{"compound": "Al3TiRb2Si24As5", "space_group": "P-1, No. 2", "method": "ML-r²SCAN+rVV10 shifted to the HSE06 gap", "direct-transition absorption coefficient α(589 nm) [per μm]": 7.0}
{"compound": "VThO4Cl", "space_group": "C2/m, No. 12", "method": "ML-r²SCAN shifted to the HSE06 gap", "direct-transition absorption coefficient α(589 nm) [per μm]": 0.0}
{"compound": "GaPd2Ti2Te", "space_group": "I-42d, No. 122", "method": "ML-r²SCAN shifted to the HSE06 gap", "direct-transition absorption coefficient α(589 nm) [per μm]": 58.5}
{"compound": "HgMg2Se2S", "space_group": "Cmc21", "method": "ML-r²SCAN+rVV10 shifted to the HSE06 gap", "direct-transition absorption coefficient α(589 nm) [per μm]": 0.1}
{"compound": "AgNaRb2Cl6", "space_group": "Fm-3m, No. 225", "method": "ML-r²SCAN+rVV10 shifted to the HSE06 gap", "direct-transition absorption coefficient α(589 nm) [per μm]": 30.5}
{"compound": "LaNaK2At6", "space_group": "P-1, No. 2", "method": "ML-r²SCAN shifted to the HSE06 gap+SOC", "direct-transition absorption coefficient α(589 nm) [per μm]": 0.0}
{"compound": "AlBaH5", "space_group": "Pna2_1, No. 33", "method": "ML-r²SCAN shifted to the HSE06 gap", "direct-transition absorption coefficient α(589 nm) [per μm]": 0.0}
{"compound": "K3BeF5", "space_group": "I4/mcm", "method": "ML-r²SCAN shifted to the HSE06 gap", "direct-transition absorption coefficient α(589 nm) [per μm]": 0.0}
{"compound": "scandium orthoniobate", "space_group": "I4_1md, No. 109", "method": "ML-r²SCAN shifted to the HSE06 gap", "direct-transition absorption coefficient α(589 nm) [per μm]": 0.0}
{"compound": "C11H13NO3", "space_group": "P2_1, No. 4", "method": "ML-r²SCAN+rVV10 shifted to the HSE06 gap", "direct-transition absorption coefficient α(589 nm) [per μm]": 0.0}
{"compound": "CsSb7O12H2", "space_group": "C2/c, No. 15", "method": "ML-r²SCAN shifted to the HSE06 gap", "direct-transition absorption coefficient α(589 nm) [per μm]": 0.0}
{"compound": "barium orthoplumbate", "space_group": "I4/mmm, No. 139", "method": "ML-r²SCAN shifted to the HSE06 gap", "direct-transition absorption coefficient α(589 nm) [per μm]": 0.0}
{"compound": "CoAlO3", "space_group": "R-3, No. 148", "method": "ML-r²SCAN shifted to the HSE06 gap", "direct-transition absorption coefficient α(589 nm) [per μm]": 0.0}
{"compound": "Mn2MgGeO6", "space_group": "R3, No. 146", "method": "ML-r²SCAN+U shifted to the HSE06 gap", "direct-transition absorption coefficient α(589 nm) [per μm]": 21.4}
{"compound": "Sn2ZrAgO7", "space_group": "C2, No. 5", "method": "ML-r²SCAN shifted to the HSE06 gap", "direct-transition absorption coefficient α(589 nm) [per μm]": 4.8}
{"compound": "NH6EuMn2O6", "space_group": "Cmc2_1, No. 36", "method": "ML-r²SCAN+U+rVV10 shifted to the HSE06 gap", "direct-transition absorption coefficient α(589 nm) [per μm]": 0.1}